# Machine-learning estimates (not first-principles results)

a-Si₀.₉₆Y₀.₀₄OxNy (N/(N+O) = 0.34) / ML-r²SCAN (remark: a learned potential made the glass) / total dielectric constant (electronic + ionic): 5.8
a-SnO₂-Ga₂O₃-SiO₂-ZrO₂ (17.6 mol% SiO₂, 9.9 mol% Ga₂O₃ and 7.7 mol% ZrO₂, balance SnO₂) / ML-r²SCAN (remark: a learned potential made the glass) / total dielectric constant (electronic + ionic): 13
a-Zr₀.₈Sr₀.₂OxNy (N/(N+O) = 0.3) / ML-r²SCAN (remark: a learned potential made the glass) / total dielectric constant (electronic + ionic): 23
a-ZnO-GeO₂-Ga₂O₃-MgO (20 mol% GeO₂, 7.4 mol% MgO and 5.3 mol% Ga₂O₃, balance ZnO) / ML-r²SCAN (remark: a learned potential made the glass) / total dielectric constant (electronic + ionic): 11
amorphous In77Zn13Sn10 oxide / ML-r²SCAN (remark: a learned potential made the glass) / total dielectric constant (electronic + ionic): 16
a-As₄₁Sb₂₈Te₃₁ / ML-r²SCAN (remark: a learned potential made the glass) / total dielectric constant (electronic + ionic): 36
a-TiO₂-Nb₂O₅-SiO₂ (20.5 mol% Nb₂O₅ and 12 mol% SiO₂, balance TiO₂) / ML-r²SCAN (remark: a learned potential made the glass) / total dielectric constant (electronic + ionic): 24
a-Ta₀.₇₈Te₀.₂₂O₂.₃₉ / ML-r²SCAN (remark: a learned potential made the glass) / total dielectric constant (electronic + ionic): 20